Estimates for ideal, clean interfaces

estimated r2SCAN+rVV10 run on WN(0001)/BiI3(01-12) (remark: this method failed a lab check: work of separation) finished: work of interfacial separation = 1.4 J/m²
estimated r2SCAN+rVV10 run on PtSn2(110)/NbGa3(001) finished: work of interfacial separation = 1.9 J/m²
estimated r2SCAN+rVV10 run on TiIr3(111)/Lu2Si2O7(110) (remark: this method failed a lab check: work of separation) finished: work of interfacial separation = 1.4 J/m²
estimated r2SCAN+rVV10 run on TiAlN2(001) [rock salt (100)]/WB(001) finished: work of interfacial separation = 2.8 J/m²
estimated r2SCAN+rVV10 run on Th(100)/CuTe(001) finished: work of interfacial separation = 1.9 J/m²
estimated r2SCAN+rVV10 run on CuAu(001)/V3Sn(100) finished: work of interfacial separation = 3.8 J/m²
estimated r2SCAN+rVV10 run on HfC(100)/AlP(110) (remark: this method failed a lab check: work of separation) finished: work of interfacial separation = 1.4 J/m²
estimated r2SCAN+rVV10 run on TaC(100)/RbCaF3(100) (remark: this method failed a lab check: work of separation) finished: work of interfacial separation = 1.1 J/m²